Machine-learning estimates, not calculations

I4/m Nb5Se4(100) on R-3m PdCoO2(01-12) | ML-r²SCAN+rVV10 | work of separation 0.8 J/m2
Pnma GdAlO3(001) on R-3m RbLuO2(10-14) | ML-r²SCAN+rVV10 | work of separation 1.1 J/m2
SrHg(110)/rubidium sulfide (111) interface | ML-r²SCAN+rVV10 (remark: this method failed a lab check: work of separation) | work of separation 0.3 J/m2
I-42d MgSiAs2(100) on Cm InGa3N4(010) [wurtzite (11-20)] | ML-r²SCAN+rVV10 | work of separation 1.9 J/m2
Ti5Se4(100)/boron arsenide (110) interface | ML-r²SCAN+rVV10 (remark: this method failed a lab check: work of separation) | work of separation 1.1 J/m2
magnesium antimonide (0001)/rhombohedral alumina(0001) interface | ML-r²SCAN+rVV10 | work of separation 2.1 J/m2
I-4 Ni3P(110) on R3m NiS(11-20) | ML-r²SCAN+rVV10 | work of separation 1.8 J/m2
TbZn(110)/AuZn(110) interface | ML-r²SCAN+rVV10 | work of separation 2.5 J/m2
hafnium(10-11)/silver(110) interface | ML-r²SCAN+rVV10 | work of separation 2.8 J/m2
Tl(0001) on Ta2C(01−12) (anti-CdI2 structure) | ML-r²SCAN+rVV10 (remark: this method has passed no lab check, and failed one on pairs that react) | work of separation 2.1 J/m2
strontium metaantimonate (10-12)/bismuth oxysulfide (021) interface | ML-r²SCAN+rVV10 | work of separation 0.8 J/m2
Fd-3m SrPd2(111) on Pm-3m LaZn(111) | ML-r²SCAN+rVV10 | work of separation 2.5 J/m2